Estimates from a network trained on simulations for known or invented materials (not calculations).

compound & symmetry & system & theory & migration barrier E$_m$ [eV] \\
\hline
P2S3 & Pnma & S migration by the vacancy mechanism, charge: -2, path: the easiest & ML-HSE06 on a learned potential's paths & 0.7 \\
trigonal Ni$_3$GeSi$_5$ & P$\bar{3}$m1 & Si vacancy migration, path: the easiest & ML-r²SCAN on a learned potential's paths & 0.9 \\
orthorhombic Zn$_4$GaAlAs$_2$Se$_4$ & Pmm2 & Ga vacancy migration, ion charge: 1, path: the easiest & ML-HSE06 on a learned potential's paths & 1.6 \\
orthorhombic HfO$_2$ & Pbca & O vacancy migration, ion charge: -2, path: the easiest & ML-r²SCAN on a learned potential's paths & 0.7 \\